Estimates only: a machine-learned model predicted what each named method would give, and no value below is a calculation or measurement. Some random noise has been added.

Estimated binding energy for neutral defects (positive means attraction) for Bi on O's site next to interstitial Co in Cu2O (Pn-3m) (ML-estimated HSE): 1.46 eV.
As for the Au(111)/BaO-terminated BaZrO3(001) (cubic perovskite structure) junction incorporating boron at a coverage of 0.46 ML (remark: this method failed a lab check: a work of adhesion's change between two substrates), the relaxed separation work (lower of the values for leaving the impurity on the film or on the substrate) with ML-estimated r2SCAN+rVV10 comes out at 2.0 J/m².
Next is a single beryllium atom replacing Si sitting between the Hf2Ga3 film and the Si(110) surface (remark: an idealized interface), where ML-estimated r²SCAN puts the dopant segregation energy (best interface site relative to the semiconductor interior, negative if the interface is preferred) at -2.57 eV.
In the case of Au(111) bonded to BaWO4(001) (scheelite structure) with 1.2e15 atoms/cm² of chlorine in between (remark: this method failed a lab check: a work of adhesion's change between two substrates), the work of separation (relaxed separated slabs minus the joined interface, per unit area, with the impurity on its preferred side) from ML-estimated r2SCAN+rVV10 is 0.52 J/m².
The ML-estimated r²SCAN data give the segregation energy (energy change on moving the dopant from inside the semiconductor to its most stable interface site) for an interface between Zr and Si(111) containing the manganese interstitial (remark: an idealized interface) as -2.79 eV.
